At the ML-r²SCAN level, the (101) Zr6MnCrFe4 surface (P4/mmm) shows a meta-GGA (r2SCAN) adsorption energy for *H of -1.00 eV. At the ML-r²SCAN level, the (100) surface of MnC2O4 (Pnma) shows a meta-GGA (r2SCAN) adsorption energy for *H of 0.95 eV. At the ML-RPBE level, the (211) Hf2Ni2Ag surface (P4/mbm) shows an adsorption energy of atomic nitrogen at the GGA-RPBE level of -1.58 eV. According to an ML model of the study of adsorption in HSE06 (starting from r2SCAN's structures), the (101) NdTaO4 surface (P2_1/c) has a ΔE_ads(OH) at the HSE06 level of 1.84 eV. According to ML-r²SCAN, the (11-22) surface of Ti2VN3 (P63/mmc) has a meta-GGA (r2SCAN) adsorption energy for *H of -0.81 eV. At the ML-r²SCAN level, the (310) Ba2YScS5 surface (Cmc2_1) shows a meta-GGA (r2SCAN) adsorption energy for *S of -0.31 eV. At the ML model of the study of adsorption in HSE06+D4 (starting from r2SCAN+rVV10's structures) level, the (230) MgGe3Se4 surface (Pmn2_1) shows a sulfur adsorption energy E_ads at the HSE06-D4 level of 0.27 eV. At the ML model of the study of adsorption in HSE06 (starting from r2SCAN's structures) level, the (103) FrK2Ga9 surface (I-4m2) shows a HSE06 adsorption energy of H of -0.32 eV. According to ML-RPBE, the (10-11) BiO surface (P-62m) has an adsorption energy of atomic hydrogen at the GGA-RPBE level of -0.12 eV. At the ML-RPBE level, the (10-14) HfZrCP surface (R3m) shows an adsorption energy of atomic oxygen at the GGA-RPBE level of -0.30 eV. At the ML-RPBE level, the (110) Sc4N5 surface (Pbam) shows an adsorption energy of atomic oxygen at the GGA-RPBE level of -0.64 eV. At the ML-r²SCAN level, the (113) BiPSe surface (Pmm2) shows a meta-GGA (r2SCAN) adsorption energy for *N of 0.66 eV. At the ML model of the study of adsorption in HSE06 (starting from r2SCAN's structures) level, the (210) Mo12FeGe3 surface (I4/mmm) shows a HSE06 adsorption energy of H of -1.02 eV. According to ML-RPBE, the (0001) TiTa2AlGa8 surface (P6/mmm) has an adsorption energy of atomic oxygen at the GGA-RPBE level of -0.72 eV. At the ML model of the study of adsorption in HSE06+D4 (starting from r2SCAN+rVV10's structures) level, the (10-1) surface of Cs6KNa2Al3As6 (Cc) shows a carbon adsorption energy E_ads at the HSE06-D4 level of 4.14 eV. According to ML-r²SCAN, the (111) surface of Fe3Ge (Pm-3m) has a meta-GGA (r2SCAN) adsorption energy for *H of -0.92 eV.